Surrogate-model predictions

ML-HSE06 gives a nearest-neighbor pair of S replacing an O atom and a La_Hf substitution in ferroelectric orthorhombic HfO2 a stabilization energy of the pair in La_Hf(-1) + S_O(+6) → La_Hf–S_O(+5) of 1.6 eV. ML-HSE06 predicts that the Mg_Si-Zn_C pair in 4H-SiC (remark: shallow levels aren't counted) has a charge transition level (+2/+1) below the conduction band minimum of 2.98 eV. ML-estimated HSE06 gives Ga on Al's site next to Se on O's site in α-Al2O3 a reaction energy gain for Ga_Al(0) + Se_O(+2) → Ga_Al–Se_O(+2) of 0.3 eV. surrogate HSE06 gives the B_C-Be_i pair in diamond (C) a reaction energy gain for B_C(-1) + Be_i(+1) → B_C–Be_i(0) of 1.39 eV.